Formula, Symmetry, Case, Method, Remark, Result
LuHfPt2SnAs, P-4m2, -, ML-HSE06, -, predicted Eg 0.69 eV
tricalcium tellurate (Ca3TeO6), R-3, point defect B(Ca), "an ML model of the study of a defect (r2SCAN, against HSE06's band edges, with one trapped carrier's self-interaction removed)", further charges may be stable, mid-gap defect formation energy in the most favourable chemical-potential limit 1.83 eV
amorphous 64.9MgO-22.3Al2O3-12.8Ta2O5 (mol%), -, -, ML-r2SCAN, a learned potential made the glass, predicted band gap including tail states 3.99 eV
K3Gd(PO4)2, P21/m, C on P's site, ML-DD-RSH-CAM, further charges may be stable, (−1/0) level relative to the valence band maximum 4.31 eV